Crystal	Theory	Remark	Result
Sr3GaN3(0001) on top of Ta2O5(110)	ML-r²SCAN+rVV10 with HSE06 band edges	-	hole barrier from Sr3GaN3 into Ta2O5 1.83 eV
Fd-3m ZnGa2O4(111) on F-43m CdTe(110)	ML-r²SCAN+rVV10 with HSE06 band edges	-	hole barrier from ZnGa2O4 into CdTe -2.04 eV
Ca3V2O8(100) on top of BaO(100)	ML-r²SCAN+rVV10 with HSE06 band edges	-	hole barrier from Ca3V2O8 into BaO -2.55 eV
Cu2CdSiTe4(001) on top of rhombohedral GeTe(11-20), fit 2	ML-r²SCAN+rVV10 with HSE06 band edges	-	hole barrier from Cu2CdSiTe4 into GeTe 0.05 eV
HfS3(001) on top of Ca4Al6O13(100)	ML-r²SCAN+rVV10 with HSE06 band edges	-	hole barrier from HfS3 into Ca4Al6O13 -0.23 eV
RbTbS2(10-14) on top of hexagonal BN(0001)	ML-r²SCAN+rVV10 with HSE06 band edges	4f levels left out	hole barrier from RbTbS2 into BN 1.66 eV
6H SiC(10-10) on top of NaInS2(10-14)	ML-r²SCAN+rVV10 with HSE06 band edges	-	hole barrier from SiC into NaInS2 0.63 eV
SrF2(110) on top of PbS(100)	ML-r²SCAN+rVV10 with HSE06 band edges	-	hole barrier from SrF2 into PbS -5.12 eV
Fm-3m Rb2O(111) on F-43m GaSb(111)B, fit 2	ML-r²SCAN+rVV10 with HSE06 band edges	-	hole barrier from Rb2O into GaSb -1.11 eV
Sn2S3(001) on top of PrNbO4(22-1)	ML-r²SCAN+rVV10 with HSE06 band edges	4f levels left out	hole barrier from Sn2S3 into PrNbO4 2.72 eV
AlN(10-10) on top of monoclinic ZrO2(11-1)	ML-r²SCAN+rVV10 with HSE06 band edges	-	hole barrier from AlN into ZrO2 1.11 eV
CuBS2(101) on top of trigonal La2O3(0001), fit 2	ML-r²SCAN+rVV10 with HSE06 band edges	-	hole barrier from CuBS2 into La2O3 1.57 eV